Estimates for ideal, clean interfaces

Formula	Theory	Remark	Work of separation [J/m²]
tetragonal Ti2N(110)/rhombohedral TlBiS2(0001)	surrogate r2SCAN+rVV10	this method failed a lab check: work of separation	1.78
Pnnm CuSe2(010) on P-3m1 MgAl2C2(0001)	surrogate r2SCAN+rVV10	this method failed a lab check: work of separation	0.94
cubic SrTl(110)/orthorhombic Ge2ON2(110)	surrogate r2SCAN+rVV10	this method failed a lab check: work of separation	2.41
orthorhombic RuB2(100)/bcc Cr(100)	surrogate r2SCAN+rVV10	-	4.31